| Formula | Space group | Theory | Result |
|---|---|---|---|
| Pu4SrRb7O16 | #4 | ML-r²SCAN | hole effective mass 14.5 m0 |
| CsCdP | P4/nmm | ML-r²SCAN+rVV10 | hole effective mass 0.64 m0 |
| AgYSrCl6 | #1 | ML-r²SCAN+rVV10 | hole effective mass 5.0 m0 |
| ZrLaRbO4 | #113 | ML-r²SCAN | hole effective mass 4.9 m0 |
| V3Tl2RbF12 | #166 | ML-r²SCAN+U | hole effective mass 6.1 m0 |
| Rh2CaO4 | Cmcm | ML-r²SCAN | hole effective mass 3.5 m0 |
| NiCu30BaO32 | #123 | ML-r²SCAN+U | hole effective mass 2.22 m0 |
| Pb2SiS4 | #14 | ML-r²SCAN+rVV10, averaged at 300 K | mean hole effective mass mh* 1.53 m0 |
| K2CdCl3F | Immm | ML-r²SCAN+rVV10 | hole effective mass 1.81 m0 |
| CaTiP2O8 | #12 | ML-r²SCAN | hole effective mass 2.93 m0 |
| Zr2CaSrO6 | #26 | ML-r²SCAN | hole effective mass 4.0 m0 |
| Ag2Al2KSb3O12 | #4 | ML-r²SCAN | hole effective mass 7.6 m0 |
| ScSr3NaO6 | #15 | ML-r²SCAN | hole effective mass 3.7 m0 |
| C9H9NO2 | P-1 | ML-r²SCAN | hole effective mass 7.6 m0 |
| ZnBrCl | #2 | ML-r²SCAN+rVV10 | hole effective mass 2.07 m0 |
| ZnMgSi2N4 | #7 | an ML model of a calculation of effective masses (r²SCAN on HSE06's structure, without spin-orbit coupling) | mean hole effective mass mh* 1.93 m0 |
| InMgRbBr6 | #163 | ML-r²SCAN+rVV10 | hole effective mass 8.5 m0 |
| BiAgSe2 | #164 | ML-HSE06 with spin-orbit coupling where it matters, averaged at 300 K, over all directions | HSE06 mean hole effective mass mh* 0.323 m0 |
| C7H3BaNO4 | C2/c | ML-r²SCAN+rVV10 | hole effective mass 9.1 m0 |
| RuSr2K3O6 | #12 | ML-r²SCAN | hole effective mass 9.3 m0 |
| GaONH2 | #141 | ML-r²SCAN | hole effective mass 1.65 m0 |
| ScLuY2Ge4O14 | #15 | ML-r²SCAN | hole effective mass 5.7 m0 |
| YCoAg2O4 | #164 | ML-r²SCAN+U | hole effective mass 3.11 m0 |
| BaSr2CaSe4 | P2/m | ML-r²SCAN+rVV10 | hole effective mass 0.82 m0 |